Estimated by a model fitted to DFT

compound & symmetry & system & functional & result \\
\hline
monoclinic HfO2 & - & As_Hf-Fe_Hf pair & ML-HSE06 & energy released by the reaction As_Hf(+1) + Fe_Hf(0) → As_Hf–Fe_Hf(+1) 0.23 eV \\
2H-AlN & - & Sc_Al-Sn_Al pair & ML-estimated HSE06 & binding energy (positive if they attract) (Sc_Al(0) + Sn_Al(+1) → Sc_Al–Sn_Al(+1)) -0.02 eV \\
monoclinic ZrO2 & P21/c & nearest-neighbor pair of interstitial oxygen and an aluminum atom occupying a zirconium site & surrogate HSE06 & equilibrium binding energy at the conduction band's bottom 0.05 eV \\
wurtzite GaN & - & substitutional C on the N sublattice paired with a N interstitial & surrogate HSE06 & binding energy (positive if they attract) (Fermi level at mid-gap) 1.38 eV \\